Estimates, from a fitted model

# ML-estimated energy of formation [eV per atom]; ML-estimated thermal conductivity k [W/(m K)]; ML-estimated bulk modulus B [GPa]; ML-estimated average volume per atom [Å³]; ML-estimated Debye temperature [K]
SmFe2P2 = -1.0, 7.9, 100, 14.87, 410
Nb2Rh = -0.26, 16.7, 222, 16.39, 310
Rb2KCeI6 (Fm-3m) = -1.7, 0.55, 11.5, 48.9, 110
BiTeCl0.8Br0.2 (P63mc) = -0.55, 0.63, 27.3, 32.4, 150
Be2P7HW3O26 = -2.4, 4.40, 53, 12.77, 430
YIn2 = -0.56, 16.1, 63, 25.2, 230
ScC2 = -0.29, 56, 125, 11.40, 540
YPt7 = -0.46, 28.6, 224, 16.41, 260
SrNi (P63/mmc) = -0.05, 9.4, 36.3, 26.4, 200
BrH5 = 0.02, 1.95, 4.85, 14.21, 160
Y6Ga5 = -0.69, 4.19, 69, 24.4, 290
Zr0.95Se0.99S0.01 = -1.5, 4.83, 115, 20.1, 340
iridium monophosphide (IrP) = -0.60, 17.7, 238, 14.25, 340
CdCl = -1.0, 1.27, 23.1, 25.8, 160
Zr5As3 = -1.1, 4.03, 125, 19.63, 310
ZrCdO3 = -2.8, 5.2, 159, 12.91, 430